# Surrogate-model predictions (not calculations)

[ML-r2SCAN+U] Ba3Ni2O5 (space group Immm): effective mass of a hole (m*_h) = 2.13 m_e
[ML-r2SCAN+rVV10] RbTlCdSe3 (space group Cc): effective mass of a hole (m*_h) = 1.17 m_e